Machine-learning estimates, not calculations

Formula, Symmetry, Case, Method, Result
C, Fd-3m, "Ag_i in the 0 charge state, diamond-cubic", ML-estimated r2SCAN, rate-limiting migration barrier 1.86 eV
WSe2, -, "0 state of As on interstitial sites, bulk 2H", surrogate r2SCAN, migration barrier 0.82 eV
Cu2O, -, "+4 state of Sn in interstitial configuration, cuprite", ML-predicted HSE06, migration barrier 1.07 eV
LiTaO3, R3c, "vanadium migration by the interstitial mechanism, rhombohedral, charge +5", ML-estimated HSE, migration barrier 3.1 eV
SiC, P63mc, "-2 state of vacancy-assisted Ta on C sites (with V_C), 4H", surrogate r2SCAN, migration barrier 4.14 eV
SiO2, P3221, "Ga_i in the +1 charge state, α-quartz", ML-HSE06, diffusion barrier 0.31 eV
β-Ga2O3, -, mobile interstitial P carrying total charge -1, ML-estimated HSE06, migration barrier 0.89 eV
CdTe, -, "Br on interstitial sites carrying total charge +1, zinc-blende", ML-predicted HSE06, migration barrier 0.67 eV
SnO2, P42/mnm, "interstitial Cr diffusion, rutile, charge +6", estimated r2SCAN, migration barrier 1.16 eV
Rh, Fm-3m, "Ge migration by the vacancy mechanism, fcc, on Rh's site, paired with a vacancy of Rh", estimated r2SCAN, diffusion barrier 1.53 eV
wurtzite BeO, -, "Te_i, q = 0", ML-r2SCAN, hopping barrier for long-range diffusion 0.97 eV
ZnTe, F-43m, "H(i) with charge +1, zinc-blende", estimated r2SCAN, kinetic barrier to long-range diffusion 0.5 eV
zinc-blende ZnSe, -, S_int(-2), ML-r2SCAN, diffusion barrier 1.16 eV
ZrSiO4, -, "interstitially diffusing I, q = -1, zircon-type", surrogate HSE06, migration barrier 0.24 eV
ZrO2, P42/nmc, "Ti interstitial carrying total charge +4, tetragonal", ML-estimated r2SCAN, migration energy 2.48 eV
Y2O3, -, "Cl_O bound to a nearest-neighbour O vacancy in charge state +1, bixbyite", estimated r2SCAN, migration barrier 2.71 eV
LaAlO3, R-3c, "interstitially diffusing Cr in the +2 charge state, rhombohedral", ML-predicted r2SCAN, migration energy 1.97 eV
GaP, F-43m, "Zr(i) in the +4 charge state, zinc-blende", surrogate r2SCAN, migration energy 1.86 eV
GeO2, -, "C_O bound to a nearest-neighbour O vacancy, q = -2, rutile", ML-predicted r2SCAN, rate-limiting migration barrier 4.05 eV
BN, F-43m, "Y interstitial [+3], zinc-blende", ML-estimated HSE06, migration energy 2.6 eV
TiN, -, "Sn substituting N and migrating via a N vacancy, rock-salt", ML-estimated r2SCAN, migration barrier 3.98 eV
ZnO, P63mc, "Mn migration by the interstitial mechanism, wurtzite, charge +3", estimated r2SCAN, migration energy 0.89 eV
zinc-blende InP, -, diffusing Ge interstitials [+1], surrogate r2SCAN, hopping barrier for long-range diffusion 0.9 eV
ZnS, F-43m, "Ti migration by the interstitial mechanism, zinc-blende, charge +4", estimated HSE06, migration enthalpy 1.86 eV